{"compound": "cubic intermetallic Ag3AuIn8", "space_group": "Pm-3m, cubic", "system": "neutral Au-site vacancy (V_Au), Au-rich conditions", "method": "ML-r2SCAN", "E_form [eV]": 1.40}
{"compound": "Co2Si-type dinickel germanide", "system": "neutral Ge-site vacancy (V_Ge), Ge-rich conditions", "method": "ML-r2SCAN", "E_form [eV]": 1.44}
{"compound": "trigonal bismuth copper telluride Bi4CuTe7", "space_group": "P-3m1, trigonal", "system": "neutral Bi-site vacancy (V_Bi), Bi-rich conditions", "method": "ML-r2SCAN+rVV10", "E_form [eV]": 1.48}
{"compound": "orthorhombic molybdic anhydride", "space_group": "Fdd2, orthorhombic", "system": "neutral Mo-site vacancy (V_Mo), Mo-rich conditions", "method": "ML-r2SCAN", "E_form [eV]": 11.48}
{"compound": "Ca3Ga2O6", "space_group": "R3c", "system": "neutral O vacancy, O-rich", "method": "ML-r2SCAN", "E_form [eV]": 4.34}
{"compound": "orthorhombic intermetallic YNiSn", "space_group": "Pnma, orthorhombic", "system": "neutral Sn-site vacancy (V_Sn), Sn-rich conditions", "method": "ML-r2SCAN", "E_form [eV]": 3.21}
{"compound": "Sr16Cu7CrO28", "space_group": "P1", "system": "neutral Cu vacancy, Cu-rich", "method": "ML-r2SCAN+U+rVV10", "E_form [eV]": 2.82}
{"compound": "monoclinic magnesium zirconium trioxide", "space_group": "C2/c, monoclinic", "system": "neutral Mg-site vacancy (V_Mg), Mg-rich conditions", "method": "ML-r2SCAN", "E_form [eV]": 9.57}
{"compound": "monoclinic platinum zinc antimonide Pt8Zn2Sb", "space_group": "C2/m, monoclinic", "system": "neutral Pt-site vacancy (V_Pt), Pt-rich conditions", "method": "ML-r2SCAN", "E_form [eV]": 0.28}
{"compound": "orthorhombic intermetallic Y3Ni4", "space_group": "Cmcm, orthorhombic", "system": "neutral Ni-site vacancy (V_Ni), Ni-rich conditions", "method": "ML-r2SCAN", "E_form [eV]": 0.81}
{"compound": "SrNi", "space_group": "P63/mmc", "system": "neutral Ni vacancy, Ni-rich", "method": "ML-r2SCAN", "E_form [eV]": 0.63}
{"compound": "cubic barium gallium germanide BaGa4Ge12", "space_group": "Im-3, cubic", "system": "neutral Ge-site vacancy (V_Ge), Ge-rich conditions", "method": "ML-r2SCAN", "E_form [eV]": 1.76}